Calculated results with some random noise added

crystal, system, theory, result
β-Si3N4, O_N substitution next to Si substituting for N, approximate HSE06, +2/0 transition level relative to the CBM (downward) 3.32 eV
WS2, "Zn interstitial [+2], bulk 2H", approximate r2SCAN, rate-limiting migration barrier (within the (0 0 1) plane) 0.44 eV